Estimates from a network trained on simulations for materials that may not exist:

Q: What does ML-r2SCAN+rVV10 shifted to the HSE06 gap give for C26H16N8O2 in P-1?
A: The coefficient of direct absorption for 589 nm light is 0.0 per μm.

Q: What does ML-r2SCAN shifted to the HSE06 gap give for orthorhombic potassium tungstate (K₂WO₄) in Ama2?
A: The coefficient of direct absorption for 589 nm light is 0.0 per μm.

Q: What does ML-r2SCAN+rVV10 shifted to the HSE06 gap give for cubic cesium technetium iodide (Cs₂TcI₆) in Fm3̄m?
A: The coefficient of direct absorption for 589 nm light is 2.1 per μm.

Task: estimate the ML-r2SCAN+U shifted to the HSE06 gap result for KMnCrF6 in P-31c.
Answer: coefficient of direct absorption for 589 nm light 0.0 per μm

Q: What does ML-r2SCAN shifted to the HSE06 gap give for tetragonal niobium oxyphosphate (NbO(PO₄)) in P4/n?
A: The coefficient of direct absorption for 589 nm light is 0.0 per μm.

Q: What does ML-r2SCAN shifted to the HSE06 gap give for Na3Tl5Cl8 in R-3m?
A: The coefficient of direct absorption for 589 nm light is 0.0 per μm.

Q: What does ML-r2SCAN+rVV10 shifted to the HSE06 gap give for monoclinic B₁₄H₁₄N₄S₂ in P2₁/c?
A: The coefficient of direct absorption for 589 nm light is 0.0 per μm.

Q: What does ML-r2SCAN shifted to the HSE06 gap give for Sr(GaH4)2 in P21/c?
A: The coefficient of direct absorption for 589 nm light is 0.0 per μm.

Task: estimate the ML-r2SCAN shifted to the HSE06 gap result for KSm3SiO7 in P63.
Answer: coefficient of direct absorption for 589 nm light 0.0 per μm

Task: estimate the ML-r2SCAN shifted to the HSE06 gap + spin-orbit coupling result for B6Mo2WO18 in P2.
Answer: coefficient of direct absorption for 589 nm light 0.0 per μm

Task: estimate the ML-r2SCAN shifted to the HSE06 gap result for monoclinic RbSrSm₃Tl₂F₁₄ in Cm.
Answer: coefficient of direct absorption for 589 nm light 0.0 per μm

Task: estimate the ML-r2SCAN+rVV10 shifted to the HSE06 gap result for triclinic MnBrS₄ in P1̄.
Answer: coefficient of direct absorption for 589 nm light 13.1 per μm

Q: What does ML-r2SCAN+U shifted to the HSE06 gap give for monoclinic strontium molybdenum fluoride (SrMoF₅) in C2/c?
A: The coefficient of direct absorption for 589 nm light is 0.0 per μm.

Q: What does ML-r2SCAN shifted to the HSE06 gap + spin-orbit coupling give for trigonal NaEu₂Mg₃Bi₂H₅ in P3m1?
A: The coefficient of direct absorption for 589 nm light is 11.2 per μm.

Q: What does ML-r2SCAN shifted to the HSE06 gap give for orthorhombic NaLaGeO₄ in Pnma?
A: The coefficient of direct absorption for 589 nm light is 0.0 per μm.

Task: estimate the ML-r2SCAN+U shifted to the HSE06 gap result for hexagonal barium cobalt orthosilicate (BaCoSiO₄) in P6₃.
Answer: coefficient of direct absorption for 589 nm light 0.0 per μm

Q: What does ML-r2SCAN+rVV10 shifted to the HSE06 gap give for monoclinic indium iridium fluoride (InIrF₆) in C2/m?
A: The coefficient of direct absorption for 589 nm light is 0.0 per μm.

Q: What does ML-r2SCAN+rVV10 shifted to the HSE06 gap give for tetragonal KMnBi intermetallic in P4/nmm?
A: The coefficient of direct absorption for 589 nm light is 13.9 per μm.

Q: What does ML-r2SCAN+U shifted to the HSE06 gap give for orthorhombic strontium manganese hafnium oxide (Sr₄MnHfO₈) in Cmmm?
A: The coefficient of direct absorption for 589 nm light is 0.0 per μm.

Q: What does ML-r2SCAN+rVV10 shifted to the HSE06 gap give for monoclinic K₄Pt₃I₅Br₅ in Cm?
A: The coefficient of direct absorption for 589 nm light is 0.0 per μm.

Q: What does ML-r2SCAN+rVV10 shifted to the HSE06 gap give for monoclinic tantalum pentafluoride (TaF₅) in C2/m?
A: The coefficient of direct absorption for 589 nm light is 0.0 per μm.

Q: What does ML-r2SCAN+U+rVV10 shifted to the HSE06 gap give for monoclinic cesium chromium manganese bromide (Cs₂CrMnBr₆) in C2/m?
A: The coefficient of direct absorption for 589 nm light is 0.0 per μm.

Q: What does ML-r2SCAN+U shifted to the HSE06 gap give for triclinic TiCr(PSe₄)₂ in P1?
A: The coefficient of direct absorption for 589 nm light is 13.0 per μm.

Task: estimate the ML-r2SCAN shifted to the HSE06 gap result for rhombohedral Ba₂CrSbO₆ in R3̄m.
Answer: coefficient of direct absorption for 589 nm light 0.0 per μm